# ML-estimated formation enthalpy of In5F9 (R-3c, no. 167): -2.43 eV/atom
# ML-estimated formation enthalpy of SmOF: -4.23 eV/atom
# ML-estimated formation enthalpy of Rb2EuZrF8: -3.79 eV/atom
# ML-estimated formation enthalpy of Na3TeO3N: -1.11 eV/atom
# ML-estimated formation enthalpy of Hf54Zn17: -0.18 eV/atom
# ML-estimated formation enthalpy of GdScGa: -0.64 eV/atom
# ML-estimated formation enthalpy of Ni4O3 (C2/c, no. 15): -0.99 eV/atom
# ML-estimated formation enthalpy of Cr2GaF9 (P-3m1, no. 164): -2.93 eV/atom
# ML-estimated formation enthalpy of CsAgSe: -0.81 eV/atom
# ML-estimated formation enthalpy of KIF4: -2.01 eV/atom